ML estimates for materials that may not exist:

Within ML-r2SCAN + SOC, F4In2Te (space group #136) is found to have a magnitude of the valence-band spin splitting of 0.00 meV.
RhS3Y (space group #11) was studied in ML-r2SCAN + SOC, where its magnitude of the valence-band spin splitting equals 0.00 meV.
Within ML-r2SCAN + SOC, Cd2Cl7Fr2K (space group #139) is found to have a magnitude of the valence-band spin splitting of 0.00 meV.
Mg2P4SiSn (space group #2) was studied in ML-r2SCAN + SOC, where its magnitude of the valence-band spin splitting equals 0.00 meV.
AsCsO3 (space group #60) was studied in ML-r2SCAN + SOC, where its magnitude of the valence-band spin splitting equals 0.00 meV.
Within ML-r2SCAN + SOC, S15Se8Si (space group #42) is found to have a magnitude of the valence-band spin splitting of 1.07 meV.
AsCuSe2 (space group #62) was studied in ML-r2SCAN + SOC, where its magnitude of the valence-band spin splitting equals 0.00 meV.
Li8N2O (space group #109) was studied in ML-r2SCAN + SOC, where its magnitude of the valence-band spin splitting equals 0.04 meV.
(H5O2)(AlF4) (space group P21/c) was studied in ML-r2SCAN + SOC, where its magnitude of the valence-band spin splitting equals 0.00 meV.
C7H8Cl3N (space group #14) was studied in ML-r2SCAN + SOC, where its magnitude of the valence-band spin splitting equals 0.00 meV.
GdO6SbSr2 (space group #225) was studied in ML-r2SCAN + SOC, where its magnitude of the valence-band spin splitting equals 0.00 meV.
Tm6TiCd2Si3O19 (space group P63mc) was studied in ML-r2SCAN + SOC, where its magnitude of the valence-band spin splitting equals 0.17 meV.
H9Hf2N5O7 (space group #2) was studied in ML-r2SCAN + SOC, where its magnitude of the valence-band spin splitting equals 0.00 meV.
Within ML-r2SCAN + SOC, Rb4KBr5 (space group I4/m) is found to have a magnitude of the valence-band spin splitting of 0.00 meV.
Within ML-r2SCAN + SOC, F5LuO2Se (space group #123) is found to have a magnitude of the valence-band spin splitting of 0.00 meV.
Within ML-r2SCAN + SOC, AgGaO5Se (space group #15) is found to have a magnitude of the valence-band spin splitting of 0.00 meV.
O6SnY2Zr (space group #5) was studied in ML-r2SCAN + SOC, where its magnitude of the valence-band spin splitting equals 0.59 meV.
Within ML-r2SCAN + SOC, Cr2O8Ti (space group #12) is found to have a magnitude of the valence-band spin splitting of 0.00 meV.
Within ML-r2SCAN + SOC, F5KNaRh (space group #15) is found to have a magnitude of the valence-band spin splitting of 0.00 meV.
Within ML-r2SCAN + SOC, Ag3Cs4Hg3Sn4 (space group #161) is found to have a magnitude of the valence-band spin splitting of 10.41 meV.
O3Pb2 (space group #62) was studied in ML-r2SCAN + SOC, where its magnitude of the valence-band spin splitting equals 0.00 meV.
Within ML-r2SCAN + SOC, GaAsP (space group C2) is found to have a magnitude of the valence-band spin splitting of 1.20 meV.
Within ML-r2SCAN + SOC, CaCsH3 (space group #221) is found to have a magnitude of the valence-band spin splitting of 0.00 meV.
P4Se4 (space group #15) was studied in ML-r2SCAN + SOC, where its magnitude of the valence-band spin splitting equals 0.00 meV.